Estimated by a model fitted to DFT

At the ML-predicted r²SCAN+rVV10 level, a CrB-type NiB (010)/hexagonal MoN (10-11) junction shows a work of separation of 2.78 J/m². According to ML-predicted r²SCAN+rVV10, a tetragonal FePt (100)/cubic KCl (100) junction (remark: this method failed a lab check: work of separation) has a work of separation of 0.52 J/m². At the ML-predicted r²SCAN+rVV10 level, a ζ-Fe2N-type W2C (010)/orthorhombic perovskite NdGaO3 (110) junction (remark: this method failed a lab check: work of separation) shows a work of separation of 2.61 J/m². According to ML-predicted r²SCAN+rVV10, Pm-3m BaMoO3(100) on I4/mmm VNi3(001) has a work of separation of 3.22 J/m². At the ML-predicted r²SCAN+rVV10 level, the interface between Ir (001) and rock salt-type MgO (110) (remark: this method failed a lab check: a work of adhesion's change between two substrates) shows a work of separation of 2.12 J/m². According to ML-predicted r²SCAN+rVV10, an orthorhombic SrZnO2 (001)/trigonal BaZnO2 (10-10) junction has a work of separation of 1.92 J/m². At the ML-predicted r²SCAN+rVV10 level, a cubic MgPd (100)/rhombohedral Ti8C5 (01-12) junction shows a work of separation of 3.83 J/m². According to ML-predicted r²SCAN+rVV10, I4/mcm Hf2Si(101) on Pmmn TaNi3(001) has a work of separation of 4.41 J/m². At the ML-predicted r²SCAN+rVV10 level, F-43m CuI(110) on R-3m RbLuSe2(10-14) shows a work of separation of 0.38 J/m². According to ML-predicted r²SCAN+rVV10, Pm-3m TiTc(100) on I-4 Ni3P(110) has a work of separation of 4.3 J/m². At the ML-predicted r²SCAN+rVV10 level, a tetragonal Pt2Si (112)/tetragonal Bi2O2Se (103) junction (remark: this method failed a lab check: work of separation) shows a work of separation of 1.21 J/m². According to ML-predicted r²SCAN+rVV10, a cubic LaSn3 (100)/tetragonal AlInP2 (112) [zincblende (110)] junction (remark: this method failed a lab check: work of separation) has a work of separation of 1.13 J/m².